Estimates, from a fitted model

For each compound: ML-estimated characteristic Debye temperature [kelvin]; ML-estimated average atomic volume [Å³/atom]; ML-estimated melting temperature [K]; ML-estimated bulk modulus [GPa]
Sr2Cr3(PO)2 is 370, 15.70, 1800, 85
Li0.0006Cu0.0294TaS2 is 245, 19.32, 1600, 58
Co6Li9O22Sb3Si2 is 544, 9.95, 1500, 122
Sr0.9Ba0.1Si3S is 384, 21.7, 1300, 61
Rb3Sc2H3S6 is 213, 24.0, 860, 19.5
S0.0372Zn0.8928Gd2 is 191, 27.1, 1200, 46.3
ZrSr2Ge is 220, 31.3, 1500, 39.9
HoAlAsO0.94F0.06 is 312, 17.68, 1900, 96
SiRu4As12 is 381, 17.59, 1400, 137
K2S2As0.9P0.1 is 203, 29.1, 830, 17.3
DyTlCu4 (space group F-43m) is 273, 15.72, 1200, 105
Li0.85Na0.15 is 271, 24.0, 410, 11.1
LaPt2Al5 is 361, 18.11, 1800, 121
NaIn0.985Ga0.015Si (space group P4/nmm) is 243, 24.3, 840, 35.2
NbGePt2 is 171, 15.57, 1600, 206
ErAlIr8Ni4 is 317, 14.13, 1900, 258
AgS2 is 238, 19.64, 860, 59
NdNi2P2 is 412, 14.61, 1900, 124
EuFe2 (space group Fd-3m) is 251, 17.38, 1300, 83
Ba4C7 is 193, 23.6, 1400, 38.6
NdBiSSeO is 217, 22.8, 1400, 67
SmSnPt2 is 227, 20.4, 1800, 127
Ti0.9Nb0.1 is 315, 17.58, 1700, 105
CaCu2P2 is 357, 15.92, 1400, 88
CsCOS is 142, 24.9, 620, 14.7
Si6Pd20Ir3 is 271, 14.21, 1500, 190
Er2Cr3C is 314, 16.07, 1700, 115
Y3RuB7 is 673, 11.72, 2400, 174
Li0.24Na0.06PS2 is 227, 22.3, 660, 18.0
S0.85O0.15 is 194, 24.0, 360, 9.4
Gd4Ga2O9 is 394, 14.40, 2200, 128
YbAs2 is 247, 21.4, 1500, 71